Properties predicted by machine learning for known or invented materials (not calculations):

Within ML-r²SCAN+U, TlNi2SnPdF11 (P-62m) is found to have an E_form of -2.19 eV per atom.